Machine-learning estimates, not calculations

ML-HSE06 run on α-Al2O3 (space group R-3c), Li_Al-N_i complex (remark: shallow levels aren't counted) finished: transition level above valence band (-2/-3) = 4.84 eV